{"formula": "Zr₆GaBi₂", "sg": "P6̄2m, #189", "xc": "ML-r2SCAN", "formation energy [eV/atom]": -0.51}
{"formula": "non-crystalline niobium lanthanum bismuth silicon oxide (La/(Nb+La+Bi+Si) = 0.15, Bi/(Nb+La+Bi+Si) = 0.09, Si/(Nb+La+Bi+Si) = 0.05)", "xc": "ML-r2SCAN", "remark": "a learned potential made the glass", "static dielectric constant": 22.8}